A machine-learned model estimated all of the following values to approximate the stated functional; they are not calculations or measurements. Some random noise has been added.

Based on surrogate r²SCAN+rVV10, the relaxed work of separation for the In (101)-on-La2SiO5 (-101) interface carrying Cr impurities at 5.5e14 cm⁻² (remark: this method failed a lab check: a work of adhesion's change between two substrates) is estimated at 0.7 J/m^2.
We report the surrogate DFT-HSE06 pairing energy (positive if bound) for neutral pair from neutral constituents for a Ti–Na defect pair (Ti_{Zn}–Na_{i}) in zinc oxide as 0.5 eV.
For Al on Ga's site next to O on As's site in zinc-blende GaAs (F-43m), surrogate DFT-HSE06 gives the E_bind (neutral pair from neutral constituents, energy cost of separating the pair) as 0.6 eV.
Our surrogate DFT-HSE06 estimate of the pair binding energy (energy released on pairing) for neutral pair from neutral constituents for the As_Si–Sr_Si pair in Si is 2.0 eV.
Modelling an extra Mo atom between lattice sites at the junction of YB2 and Ge (001) (remark: an idealized interface) with surrogate DFT-r2SCAN, one finds that the segregation energy (best interface site versus semiconductor bulk, negative values favour pile-up) is about -3.0 eV.
If surrogate r²SCAN+rVV10 is used for the Os (0001)-on-Pt-terminated PtCoO2 (0001) interface carrying 1.0e15 atoms/cm² of H (remark: this method has passed no lab check, and failed one on pairs that react), the resulting relaxed separation work (lower of the values for leaving the impurity on the film or on the substrate) is 3.0 J/m^2.
Method: surrogate DFT-HSE06; property: neutral-interstitial binding energy; structure: interstitial Cl added to a vacant site bordered by four Si in substitutional positions in diamond-cubic germanium (Fd$\bar{3}$m, no. 227); value: 2.6 eV.
